Properties predicted by machine learning for possibly hypothetical materials (not simulated directly):

When a (100) slab of ZrZn4In (space group F-43m) is calculated with an ML model of the study of adsorption in HSE06 (starting from r2SCAN's structures), the Ead of S using HSE06 is -1.82 eV.
We ran ML-r2SCAN meta-GGA on a (010) slab of La2YAg (space group Pnma) and found that its S adsorption energy (r2SCAN) is -3.88 eV.
When a (110) slab of AcPr2Ni2 (space group P4/mbm) is calculated with ML-RPBE, the ΔE_C (RPBE) is 1.86 eV.
We ran ML-RPBE on the (121) surface of NiRh4 (space group I4/m) and found that its ΔE_C (RPBE) is 1.51 eV.
When a (100) slab of HfCu4Sn (space group F-43m) is calculated with ML-r2SCAN meta-GGA, the r2SCAN Ead(CO) is -1.48 eV.
When the (001) surface of Zn3Sn2Pt15 (space group P-421m) is calculated with an ML model of the study of adsorption in HSE06 (starting from r2SCAN's structures), the HSE06 adsorption energy of OH is 0.59 eV.
When a (100) slab of UPt7Ce2 (space group C2/m) is calculated with ML-r2SCAN meta-GGA, the Cl adsorption energy (r2SCAN) is -1.95 eV.
When a (130) slab of Nb6SiN4 (space group Cmcm) is calculated with ML-RPBE, the *CO adsorption energy ΔE from RPBE is -1.73 eV.
When a (001) slab of CaNbRh (space group P4/nmm) is calculated with an ML model of the study of adsorption in HSE06+D4 (starting from r2SCAN's structures), the H* adsorption energy ΔE_ads (hybrid DFT, HSE06+D4) is -0.62 eV.
We ran an ML model of the study of adsorption in HSE06 (starting from r2SCAN's structures) on a (100) slab of cubic hafnium pyrovanadate (space group Pa-3) and found that its Ead of H using HSE06 is -0.48 eV.
When a (111) slab of BaCdTe2 (space group Pnma) is calculated with an ML model of the study of adsorption in HSE06+D4 (starting from r2SCAN+rVV10's structures), the O* adsorption energy ΔE_ads (hybrid DFT, HSE06+D4) is 1.25 eV.
When a (012) slab of ZrPTe (space group Immm) is calculated with an ML model of the study of adsorption in HSE06 (starting from r2SCAN's structures), the Ead of O using HSE06 is 0.14 eV.
When a (100) slab of CaNi2O4 (space group P2_1/m) is calculated with an ML model of the study of adsorption in HSE06+D4 (starting from r2SCAN's structures), the H* adsorption energy ΔE_ads (hybrid DFT, HSE06+D4) is -1.62 eV.
We ran an ML model of the study of adsorption in HSE06+D4 (starting from r2SCAN's structures) on the (100) surface of LiFeH3 (space group Pm-3m) and found that its O* adsorption energy ΔE_ads (hybrid DFT, HSE06+D4) is 0.62 eV.
When a (11-26) slab of Ge4O (space group R-3) is calculated with ML-r2SCAN meta-GGA, the H adsorption energy (r2SCAN) is -0.56 eV.
When a (118) slab of Y5RhAu9 (space group I4mm) is calculated with ML-r2SCAN meta-GGA, the r2SCAN Ead(CO) is -2.01 eV.
We ran an ML model of the study of adsorption in HSE06+D4 (starting from r2SCAN's structures) on a (10-11) slab of Ni3FeSe8 (space group P-3m1) and found that its H* adsorption energy ΔE_ads (hybrid DFT, HSE06+D4) is -0.14 eV.
When the (010) surface of Ru7IrPo16 (space group Immm) is calculated with ML-RPBE, the *CO adsorption energy ΔE from RPBE is -1.35 eV.
When a (10-14) slab of CeZrC2 (space group R-3m) is calculated with an ML model of the study of adsorption in HSE06+D4 (starting from r2SCAN's structures), the H* adsorption energy ΔE_ads (hybrid DFT, HSE06+D4) is -1.21 eV.
We ran ML-r2SCAN meta-GGA on the (110) surface of HfCrFe (space group Imma) and found that its r2SCAN Ead(H2O) is -1.02 eV.
When the (103) surface of PtCd (space group P4/mmm) is calculated with an ML model of the study of adsorption in HSE06 (starting from r2SCAN's structures), the Ead of N using HSE06 is 1.61 eV.
We ran an ML model of the study of adsorption in HSE06 (starting from r2SCAN's structures) on a (0001) slab of Zn2InTaO6 (space group R3) and found that its HSE06 adsorption energy of OH is 1.99 eV.
When a (120) slab of HfSc18Ni3Ge7Rh (space group Pmmn) is calculated with ML-RPBE, the ΔE_O (RPBE) is -3.37 eV.
When a (100) slab of Zr3Sc2Pd3Pt3 (space group Fdd2) is calculated with ML-RPBE, the ΔE_O (RPBE) is -2.21 eV.
When the (100) surface of Y2CuAu3Ga4 (space group P-4m2) is calculated with an ML model of the study of adsorption in HSE06 (starting from r2SCAN's structures), the HSE06 adsorption energy of CO is -0.97 eV.
When a (110) slab of Ti2In7Ni7S17 (space group I-42d) is calculated with ML-RPBE, the ΔE_H (RPBE) is -0.27 eV.
We ran an ML model of the study of adsorption in HSE06 (starting from r2SCAN's structures) on a (001) slab of Lu6RhAu3 (space group P2_1/c) and found that its Ead of H using HSE06 is -0.94 eV.
We ran an ML model of the study of adsorption in HSE06 (starting from r2SCAN's structures) on the (130) surface of NiPtSi2 (space group Pmc21) and found that its HSE06 adsorption energy of OH is -1.19 eV.
We ran an ML model of the study of adsorption in HSE06+D4 (starting from r2SCAN's structures) on the (100) surface of SrAl2O4 (space group P21/m) and found that its N* adsorption energy ΔE_ads (hybrid DFT, HSE06+D4) is 2.47 eV.
We ran an ML model of the study of adsorption in HSE06+D4 (starting from r2SCAN's structures) on a (01-13) slab of Ni2Ga2Ge (space group P-3m1) and found that its H* adsorption energy ΔE_ads (hybrid DFT, HSE06+D4) is -0.17 eV.
We ran ML-r2SCAN meta-GGA on a (0001) slab of BiB2InTe6 (space group R3) and found that its r2SCAN Ead(NH3) is -0.60 eV.
We ran an ML model of the study of adsorption in HSE06+D4 (starting from r2SCAN's structures) on a (210) slab of MgCd6FeTe8 (space group P-43m) and found that its F* adsorption energy ΔE_ads (hybrid DFT, HSE06+D4) is -0.53 eV.